ML-r²SCAN predicts that a PdH contact to CdSe(10-10) has an interfacial energy of 0.35 J m⁻².
ML-r²SCAN+rVV10 gives HI2Y [P63/mmc] an effective mass of holes of 1.06 mₑ.
ML-r²SCAN with HSE06 band edges predicts that a ZrVSi contact to Ge(111) (remark: this method failed a lab check) has an Ec − EF at the interface of 0.48 eV.
ML-r²SCAN+rVV10 gives LiBaHoTe3 [Cmcm] a formation energy of -1.74 eV/atom.
ML-r²SCAN+U and HSE06 predicts that Mg2O8SrTa2 [C2/c] has an optical permittivity ε_opt of 3.35.
ML-r²SCAN+rVV10 gives Nb2C(01−11) covered by Al(001) (remark: this method failed a lab check) an interfacial cleavage energy of 3.15 J m⁻².
ML-r²SCAN predicts that TlPrW2O8 [P4/nnc] has a CBM effective mass of 1.75 mₑ.
an ML model of a learned potential gives amorphous As15Ge13Sb9Te63 a ρ of 5.49 g/cc.
ML-r²SCAN gives Ba3Bi4RhSc [C2/m] a formation energy of -0.88 eV/atom.
ML-r²SCAN predicts that Ti3Ir on AlGaN2(0001) has an interfacial energy of -1.01 J m⁻².
ML-r²SCAN+rVV10 gives Br4K2Mg(211) surface [Pbam] an E_vac − E_VBM of 6.28 eV.
ML-r²SCAN+rVV10 with HSE06 band edges gives a film of orthorhombic SrHfO3(101) on rhombohedral BaTiF6(10-10) a valence band offset ΔEv (positive if lower in BaTiF6) of 3.44 eV.